Approximate values from a learned model for materials that may not exist:

ML-r2SCAN meta-GGA run on Mg3(SeO3)2Cl2 (space group C2/m) finished: estimated smallest valence-to-conduction band separation at the same k-point = 4.92 eV
ML-HSE06 hybrid DFT run on K₂LiBiBr₆ (space group #225) finished: estimated smallest valence-to-conduction band separation at the same k-point = 3.98 eV
ML-r2SCAN meta-GGA run on SrY₃P₃S (space group #59) finished: estimated smallest valence-to-conduction band separation at the same k-point = 0.51 eV
ML-HSE06 hybrid DFT run on Tl₂CaI₂F₂ (space group #36) finished: estimated smallest valence-to-conduction band separation at the same k-point = 3.86 eV
ML-HSE06 hybrid DFT run on C₂₄H₂₄CoN₆O₄ (space group #2) finished: estimated smallest valence-to-conduction band separation at the same k-point = 3.50 eV
ML-r2SCAN meta-GGA run on Au₄P₃Se₄ (space group #2) finished: estimated smallest valence-to-conduction band separation at the same k-point = 1.24 eV
ML-HSE06 hybrid DFT run on Cs₂LaInBr₆ (space group #14) finished: estimated smallest valence-to-conduction band separation at the same k-point = 3.82 eV
ML-r2SCAN meta-GGA run on Eu2Te4O11 (space group C2/c) finished: estimated smallest valence-to-conduction band separation at the same k-point = 0.40 eV